# Values estimated by a neural network for real and hypothetical materials

With ML-r²SCAN+rVV10, we obtain for amorphous Al40Si31Hf29 oxide (remark: a learned potential made the glass) a mass density ρm of 4.84 g/cc.